compound, symmetry, theory, interband part of Im ε(ω) at a photon energy of 0.75 eV
YPd9Ag2, P4/mmm, ML-DFT-r2SCAN, 58
SrIrAl4, Pmma, ML-DFT-r2SCAN, 14.9
Sr2Fe5SiNi3Sb, Pmma, ML-DFT-r2SCAN, 36.9
monoclinic NbRuPtIr, P2/m, ML-DFT-r2SCAN, 38.9
monoclinic Ni3Ag2Au4, C2/m, ML-DFT-r2SCAN, 50.5
monoclinic Li2Nd12ThMg46Ge4, P2_1/m, ML-DFT-r2SCAN, 66
orthorhombic La6Ru2Zn, Immm, ML-DFT-r2SCAN, 62
orthorhombic ThFe2AlC, Cmcm, ML-DFT-r2SCAN, 38.1